compound & symmetry & case & method & lattice thermal conductivity κ$_{pure}$ of isotopically pure material [W m-1 K-1] \\
\hline
In$_{2}$Ru$_{2}$O$_{7}$ & I4$_{1}$/a & 300 K & ML-r2SCAN & 2.41 \\